compound & space group & functional & states at the Fermi level [per eV per atom] \\
\hline
Sr$_{3}$Au$_{4}$In$_{4}$ & Immm & ML-DFT (r2SCAN) & 0.423 \\